Values estimated by a neural network for known or invented materials.

ML-r2SCAN+rVV10 run on MgBeS2 (P-4m2), (001) surface finished: surface energy = 0.9 J m⁻²
ML-r2SCAN+rVV10 with HSE06 band edges run on ML SnS₂/Sb (0001) interface (remark: this method failed a lab check) finished: n-type barrier height = 0.2 eV
ML-HSE run on LiLa₃Ta₂O₈F₄ (Imm2, No. 44) finished: predicted bandgap = 5.5 eV
ML-r2SCAN and HSE06 run on Na3Li2Cu5P5O20 (P-62m) finished: high-frequency dielectric constant = 2.8
ML-r2SCAN+U+rVV10 run on LiBiF₆ (P-1, No. 2) finished: incompressibility = 24 GPa
ML-r²SCAN run on MnWCo₂ (Fm-3m, No. 225), (211) surface finished: surface energy = 2.9 J m⁻²
ML-r²SCAN run on CdO (Pm-3m, No. 221), (221) surface finished: surface energy = 0.7 J m⁻²
ML-HSE run on YAgSn (P6₃mc, No. 186) finished: predicted bandgap = 0.0 eV
ML-r²SCAN run on Li₂SiS₃ (P6₁, No. 169) finished: r2SCAN electronic dielectric constant = 4.1
ML-r2SCAN+rVV10 run on Ca₂CuTe₈Pd₇ (P2₁/m, No. 11) finished: formation energy per atom = -0.6 eV per atom
ML-r2SCAN+U run on Ba₃WO₆ (P2₁/c, No. 14) finished: incompressibility = 102 GPa
ML-r2SCAN+rVV10 run on P63/mmc Pm(0001) on Pnma SrGd2O4(100) (remark: this method failed a lab check) finished: separation work = 1.2 J m⁻²
ML-r²SCAN run on crystalline HfYN₂ on an Al₂O₃ substrate, with 4.5 O/nm² at the interface (remark: a learned potential made the glass; this method failed a lab check) finished: effective workfunction Φ_eff = 4.1 eV
ML-r2SCAN+rVV10 run on ZrLuON glass (29.8 at.% Zr, 5.3 at.% Lu, 59.7 at.% O and 5.2 at.% N) (remark: a learned potential made the glass) finished: Young's modulus E = 139 GPa
ML-r²SCAN run on non-crystalline Y-Bi-Nb-Co (25 at.% Bi, 19 at.% Nb and 16 at.% Co, balance Y) (remark: a learned potential made the glass; the modulus is about 15% above a fully relaxed glass's) finished: Young's modulus E = 57 GPa
ML-r2SCAN+D3 run on Te-As-Ge-S-Ga glass (27 at.% As, 23 at.% Ge, 6 at.% S and 5 at.% Ga, balance Te) (remark: a learned potential made the glass) finished: formation energy = 0.0 eV per atom